ML-r²SCAN gives amorphous Sr45Al38Se17 oxide (remark: a learned potential made the glass) a formation energy of -2.95 eV/atom. ML-r²SCAN gives non-crystalline Si₀.₈₁Sc₀.₁₄Al₀.₀₅OxNy (N/(N+O) = 0.3) (remark: a learned potential made the glass) a formation energy of -2.38 eV/atom. ML-r²SCAN gives amorphous Al74Sc15Si11 oxide (remark: a learned potential made the glass) a formation energy of -3.19 eV/atom. ML-r2SCAN+D3 gives non-crystalline Ge₁₃Sb₇Si₁₂Te₆₈ (remark: a learned potential made the glass) a formation energy of 0.04 eV/atom.